Machine-learning estimates, not calculations

3C-carborundum, diffusion of the F_{C}-v_{C} complex, -1 charge state by surrogate DFT-r2SCAN -> migration barrier 3.95 eV